Formula & Symmetry & System & Theory & Remark & Result \\
\hline
LaMg3N3 & Pc & (230) surface & ML-r2SCAN+rVV10 & - & valence band maximum below the vacuum level 3.11 eV \\
amorphous Si96Sr4 oxynitride with 9% N & - & - & ML-r2SCAN & a learned potential made the glass & energy of formation (E$_{form}$) -2.72 eV/atom \\
(H3O)2HfF6 & P-3m1 & (0001) surface, from the bulk band edges & ML-HSE06 & - & valence band maximum below the vacuum level 10.53 eV \\
V6O7F5 & P1 & - & ML-r2SCAN+U & - & shear modulus 75 GPa \\
NiTiMoO$_6$ & #14 & - & ML-r2SCAN+U & without LO-TO splitting & highest-frequency Γ mode without LO–TO splitting 871 cm⁻¹ \\
Si$_3$Ge with an a-Nb$_{0.6}$Hf$_{0.4}$O$_{2.3}$ overlayer & - & - & ML-r2SCAN with hybrid band edges & a learned potential made the glass; this method failed a lab check & conduction band discontinuity ΔE$_c$ (positive if higher in Nb$_{0.6}$Hf$_{0.4}$O$_{2.3}$) 0.60 eV \\
Mg3Pd5Ti3O19 & P-1 & - & ML-r2SCAN+U & - & bulk elastic modulus 135 GPa \\
GaAs/Zn$_{0.625}$Cd$_{0.3125}$Mg$_{0.0625}$Se heterojunction (substrate: Zn$_{0.5}$Cd$_{0.5}$Te(001)) & - & - & ML-HSE06 + SOC & this method failed a lab check & valence band discontinuity ΔE$_v$ (positive if higher in GaAs) 0.91 eV \\